Estimates for ideal, clean interfaces

* ZrB12(111) [Fm-3m] on ZrSi(010) [Cmcm]: estimated r²SCAN+rVV10 W_sep 3.72 J m-2
* TaN(11-20) [P-62m] on LaZn5(0001) [P6/mmm]: estimated r²SCAN+rVV10 W_sep 2.3 J m-2
* Fd-3m YIr2(110) on Imma Zn2SnO4(010) [spinel (110)]: estimated r²SCAN+rVV10 (remark: this method failed a lab check: work of separation) W_sep 3.72 J m-2
* Rh(110) [Fm-3m] on BAs(110) [F-43m]: estimated r²SCAN+rVV10 (remark: this method failed a lab check: work of separation) W_sep 3.9 J m-2
* PtSe2(0001) [P-3m1] on MoP2(111) [Cmc21]: estimated r²SCAN+rVV10 W_sep 0.63 J m-2
* Pm-3m TbHg(111) on P6/mmm ThIr5(11-21): estimated r²SCAN+rVV10 W_sep 3.96 J m-2
* ZrN(100) [Fm-3m] on Na3OCl(110) [Pm-3m]: estimated r²SCAN+rVV10 (remark: this method failed a lab check: work of separation) W_sep 0.84 J m-2
* ZrRh3(110) [Pm-3m] on Pt3Si(11-1) [C2/m]: estimated r²SCAN+rVV10 W_sep 4.01 J m-2